In place of calculations or measurements, all entries below give a machine-learned model's estimate of what the named method would yield. Some random noise has been added.

ML-r2SCAN predicts the segregation energy per dopant atom for an interstitial Zn atom at the junction of Cu3Se2 (relaxed from COD 9009856) and Si(001) (remark: an idealized interface) to be -2.0 eV.
The interfacial segregation energy (energy at the preferred interface site, taking the semiconductor interior as zero) for the PtTe2 (relaxed from COD 1537197)/Si(110) heterointerface hosting a single Co interstitial (remark: an idealized interface), according to ML-r2SCAN, is -1.5 eV.
ML-r2SCAN | an interstitial Mn atom located at the Si(001)/Hf3Si2 boundary (remark: an idealized interface) | segregation energy | -2.3 eV
Evaluating the segregation energy (final minus initial energy as the dopant leaves the semiconductor interior for the best interface site) for one Nb atom in an interstitial position at the interface between amorphous La0.6Sc0.4O1.5 and SiGe(001) (remark: an idealized interface; a learned potential made the glass) with ML-r2SCAN gives -1.8 eV.
The entry for a single Be atom replacing Si at the interface of Si(110) with an overlayer of ZrSi2 (remark: an idealized interface) records the ML-r2SCAN interfacial segregation energy as about -1.37 eV.
For the interfacial segregation energy of F at an interstitial site at the interface between RhSn and Si(111) (remark: an idealized interface), ML-r2SCAN yields -1.52 eV.
Here the best-site segregation energy for interstitial Fe at the junction of PdCoO2 (delafossite) and Si(111) (remark: an idealized interface) is given by ML-r2SCAN as about -0.35 eV.
Within ML-r2SCAN, the minimum segregation energy (interface minus semiconductor interior, at the most favourable site) for P on a host lattice site at the buried interface of Nb-covered Ge(001) (remark: an idealized interface) comes to -2.08 eV.
For In substituting for Si at the TiAl2/Si(110) interface (remark: an idealized interface), ML-r2SCAN gives the interfacial segregation energy as -1.47 eV.
